Output of a DFT surrogate (not first-principles results)

the cubic SrF$_{2}$(110)/tetragonal BaO$_{2}$(110) interface was studied in ML-r2SCAN+rVV10 with HSE06 band edges, where its band offset VBM(SrF$_{2}$) − VBM(BaO$_{2}$) equals -4.00 eV.
the tetragonal HfO$_{2}$(100)/tetragonal ZnSnAs$_{2}$(100) interface was studied in ML-r2SCAN+rVV10 with HSE06 band edges, where its band offset VBM(HfO$_{2}$) − VBM(ZnSnAs$_{2}$) equals -3.79 eV.
the orthorhombic YBO$_{3}$(100)/cubic HfO$_{2}$(110) interface was studied in ML-r2SCAN+rVV10 with HSE06 band edges, where its band offset VBM(YBO$_{3}$) − VBM(HfO$_{2}$) equals -0.74 eV.
Within ML-r2SCAN+rVV10 with HSE06 band edges, the 4H SiC(10$\bar{1}$0)/cubic Ba$_{2}$MgWO$_{6}$(100) interface, fit 3 is found to have a band offset VBM(SiC) − VBM(Ba$_{2}$MgWO$_{6}$) of 2.08 eV.
R-3c AlF3(01-12) on Fm-3m NaCl(100) was studied in ML-r2SCAN+rVV10 with HSE06 band edges, where its band offset VBM(AlF$_{3}$) − VBM(NaCl) equals -4.67 eV.
the hexagonal BN(0001)/PbZr$_{3}$O$_{7}$(001) (P2$_{1}$/m) interface was studied in ML-r2SCAN+rVV10 with HSE06 band edges, where its band offset VBM(BN) − VBM(PbZr$_{3}$O$_{7}$) equals 0.02 eV.
Within ML-r2SCAN+rVV10 with HSE06 band edges, the cubic BaF$_{2}$(111)/KPdF$_{3}$(100) (Pm$\bar{3}$m) interface, fit 4 is found to have a band offset VBM(BaF$_{2}$) − VBM(KPdF$_{3}$) of -2.73 eV.
the orthorhombic Ca$_{3}$AsN(110)/tetragonal HfO$_{2}$(101) interface was studied in ML-r2SCAN+rVV10 with HSE06 band edges, where its band offset VBM(Ca$_{3}$AsN) − VBM(HfO$_{2}$) equals 4.78 eV.
the hexagonal MoSe$_{2}$(0001)/tetragonal BaHCl(001) interface was studied in ML-r2SCAN+rVV10 with HSE06 band edges, where its band offset VBM(MoSe$_{2}$) − VBM(BaHCl) equals 1.01 eV.
the TiO$_{2}$(100) (P4$_{2}$/mnm)/cubic CsCl(110) interface was studied in ML-r2SCAN+rVV10 with HSE06 band edges, where its band offset VBM(TiO$_{2}$) − VBM(CsCl) equals -0.56 eV.
Within ML-r2SCAN+rVV10 with HSE06 band edges, the cubic PbTe(110)/tetragonal CuInSe$_{2}$(101) interface is found to have a band offset VBM(PbTe) − VBM(CuInSe$_{2}$) of 0.18 eV.
the tetragonal Ba$_{4}$As$_{2}$O(001)/tetragonal CsAgO(110) interface was studied in ML-r2SCAN+rVV10 with HSE06 band edges, where its band offset VBM(Ba$_{4}$As$_{2}$O) − VBM(CsAgO) equals 2.29 eV.
Within ML-r2SCAN+rVV10 with HSE06 band edges, 6H SiC(0001)B on Fm-3m CaO(100) is found to have a band offset VBM(SiC) − VBM(CaO) of 2.17 eV.
Within ML-r2SCAN+rVV10 with HSE06 band edges, C2/m BaBiO3(10-1) on Pm-3m PbTiO3(110), fit 2 is found to have a band offset VBM(BaBiO$_{3}$) − VBM(PbTiO$_{3}$) of 0.83 eV.
the tetragonal LaOCl(001)/cubic SrTiO$_{3}$(110) interface was studied in ML-r2SCAN+rVV10 with HSE06 band edges, where its band offset VBM(LaOCl) − VBM(SrTiO$_{3}$) equals -0.50 eV.
the cubic NaCl(100)/orthorhombic Sc$_{2}$Se$_{3}$(001) interface was studied in ML-r2SCAN+rVV10 with HSE06 band edges, where its band offset VBM(NaCl) − VBM(Sc$_{2}$Se$_{3}$) equals -3.40 eV.
I-42d ZnSiAs2(100) on Fm-3m NdN(100) was studied in ML-r2SCAN+rVV10 with HSE06 band edges (remark: 4f levels left out), where its band offset VBM(ZnSiAs$_{2}$) − VBM(NdN) equals 0.30 eV.
the cubic ZnSe(110)/orthorhombic ZnSiN$_{2}$(010) interface was studied in ML-r2SCAN+rVV10 with HSE06 band edges, where its band offset VBM(ZnSe) − VBM(ZnSiN$_{2}$) equals 1.17 eV.
the orthorhombic CaTiO$_{3}$(010)/rhombohedral CaCO$_{3}$(0001) interface was studied in ML-r2SCAN+rVV10 with HSE06 band edges, where its band offset VBM(CaTiO$_{3}$) − VBM(CaCO$_{3}$) equals 0.24 eV.
the rhombohedral Ba$_{2}$NF(10$\bar{1}$4)/orthorhombic MgB$_{4}$(100) interface was studied in ML-r2SCAN+rVV10 with HSE06 band edges, where its band offset VBM(Ba$_{2}$NF) − VBM(MgB$_{4}$) equals -1.58 eV.
the orthorhombic FeP$_{2}$(101)/orthorhombic Cs$_{2}$S$_{3}$(010) interface was studied in ML-r2SCAN+rVV10 with HSE06 band edges, where its band offset VBM(FeP$_{2}$) − VBM(Cs$_{2}$S$_{3}$) equals 0.39 eV.
Within ML-r2SCAN+rVV10 with HSE06 band edges, the trigonal Sm$_{2}$O$_{2}$S(0001)/4H SiC(10$\bar{1}$0) interface, fit 3 (remark: 4f levels left out) is found to have a band offset VBM(Sm$_{2}$O$_{2}$S) − VBM(SiC) of -1.22 eV.
Within ML-r2SCAN+rVV10 with HSE06 band edges, the orthorhombic ZnCl$_{2}$(100)/tetragonal CuAlS$_{2}$(101) interface is found to have a band offset VBM(ZnCl$_{2}$) − VBM(CuAlS$_{2}$) of -2.62 eV.
Within ML-r2SCAN+rVV10 with HSE06 band edges, the trigonal Mg$_{3}$Sb$_{2}$(0001)/orthorhombic Ba$_{5}$Sb$_{4}$(100) interface is found to have a band offset VBM(Mg$_{3}$Sb$_{2}$) − VBM(Ba$_{5}$Sb$_{4}$) of 0.22 eV.